## MoSe$_{2}$ monolayer/Tl(0001)
ML-r²SCAN+rVV10 with HSE06 band edges results
remark: this method failed a lab check
electron barrier: 0.4 eV

## bilayer Nb$_{2}$AgTe$_{4}$
ML-r²SCAN+rVV10 results
remark: this method failed a lab check
work of separation: 0.45 J/m²

## BaSrSiO$_{4}$ [P2$_{1}$/c]
ML-r2SCAN results
bulk modulus: 83 GPa

## Mn$_{6}$RuSn [Fm$\bar{3}$m]
ML-r2SCAN results
shear modulus: 57 GPa

## CsCu3Ni3Sc(P2O7)4 [P-1]
ML-r²SCAN+U results
formation energy: -2.2 eV/atom

## BaSr$_{4}$Ti$_{5}$O$_{15}$ [I$\bar{4}$2d]
ML-r2SCAN results
electronic permittivity: 5.5

## CdSe/Hg$_{x}$Cd$_{1-x}$S (x = 0.6875) heterojunction, strained to GaAs (001)
ML-HSE06+SOC results
remark: this method failed a lab check
electron barrier from the first layer into the second: -0.7 eV

## Au(111)/Sr$_{2}$TiO$_{4}$(001) stack
ML-r²SCAN+rVV10 results
remark: this method failed a lab check
work of separation: 0.8 J/m²

## Mg2CuAuAs2 [Pm]
ML-r2SCAN results
formation energy: -0.4 eV/atom

## KAgCu$_{2}$Cl$_{4}$ [I222]
ML-HSEsol results
static dielectric constant: 6.5

## FrGd(NH$_{2}$)$_{4}$ [Cc]
ML-HSE06 results
predicted band gap: 3.9 eV

## amorphous lanthanum silicon tantalum oxynitride (La$_{0.49}$Si$_{0.32}$Ta$_{0.19}$O$_{0.944}$N$_{0.604}$)
an ML model of a learned potential results
density: 5.9 g/cm³

## α-PbO2-type MgF$_{2}$, H at an interstitial site
ML-DD-RSH-CAM results
remark: further charges may be stable
transition level above valence band (+1/0): 8.9 eV

## NiSb2 on c-BN(001)
ML-r²SCAN with HSE06 band edges results
remark: this method failed a lab check
electron barrier: 3.1 eV

## CsRbMo$_{3}$O$_{10}$ [P$\bar{1}$]
ML-r2SCAN results
mean electron effective mass: 16 m_e

## YbSr$_{2}$Rh [Cmcm]
ML-r2SCAN results
plasma frequency: 2.0 eV